# Machine-learning estimates for materials that may not exist (not calculations)

With ML-DFT-r2SCAN, we obtain for melt-quenched amorphous Al-Sr-Ba-O-N (cation ratio Al:Sr:Ba = 83:10:7, N/(N+O) = 0.31) (remark: a learned potential made the glass) a static dielectric constant of 10.1.
Calculations on amorphous Ni55Al29Zr16 oxynitride with 29% N with ML-DFT-r2SCAN (remark: a learned potential made the glass) yield a static dielectric constant of 15.0.
With ML-DFT-r2SCAN, we obtain for melt-quenched amorphous Si–Se–S (11 at.% Si, 77 at.% Se and 12 at.% S) (remark: a learned potential made the glass) a static dielectric constant of 6.87.
With ML-DFT-r2SCAN, we obtain for amorphous La48Hf19Fe18Sc15 oxide (remark: a learned potential made the glass) a static dielectric constant of 22.2.
Calculations on melt-quenched amorphous Mg-O-N (N/(N+O) = 0.47) with ML-DFT-r2SCAN (remark: a learned potential made the glass) yield a static dielectric constant of 11.6.
Calculations on melt-quenched amorphous NbBiOx (Nb:Bi = 78:22) with ML-DFT-r2SCAN (remark: a learned potential made the glass) yield a static dielectric constant of 26.2.
Calculations on melt-quenched amorphous Sn0.71Al0.29Ox with ML-DFT-r2SCAN (remark: a learned potential made the glass) yield a static dielectric constant of 13.3.
Calculations on melt-quenched amorphous Al-B-Hf-O-N (cation ratio Al:B:Hf = 51:25:24, N/(N+O) = 0.21) with ML-DFT-r2SCAN (remark: a learned potential made the glass) yield a static dielectric constant of 10.6.
With ML-DFT-r2SCAN, we obtain for amorphous Hf58Ti27Pb15 oxide (remark: a learned potential made the glass) a static dielectric constant of 21.9.
Calculations on melt-quenched amorphous Si-Al-O-N (cation ratio Si:Al = 55:45, N/(N+O) = 0.77) with ML-DFT-r2SCAN (remark: a learned potential made the glass) yield a static dielectric constant of 9.1.
With ML-DFT-r2SCAN, we obtain for amorphous Ti60Ba22Hf18 oxide (remark: a learned potential made the glass) a static dielectric constant of 21.0.
With ML-DFT-r2SCAN, we obtain for melt-quenched amorphous Bi-Hf-O-N (cation ratio Bi:Hf = 58:42, N/(N+O) = 0.25) (remark: a learned potential made the glass) a static dielectric constant of 25.8.
Calculations on melt-quenched amorphous Sn–Se (52 at.% Sn and 48 at.% Se) with ML-DFT-r2SCAN (remark: a learned potential made the glass) yield a static dielectric constant of 31.0.
With ML-DFT-r2SCAN, we obtain for melt-quenched amorphous La–Ga–Si (19 at.% La, 18 at.% Ga and 63 at.% Si) (remark: a learned potential made the glass) a static dielectric constant of 18.6.
With ML-DFT-r2SCAN, we obtain for amorphous Ge54Se35Te11 (remark: a learned potential made the glass) a static dielectric constant of 24.0.
With ML-DFT-r2SCAN, we obtain for melt-quenched amorphous Ge–Si–Sb–Te (9 at.% Ge, 38 at.% Si, 23 at.% Sb and 30 at.% Te) (remark: a learned potential made the glass) a static dielectric constant of 20.9.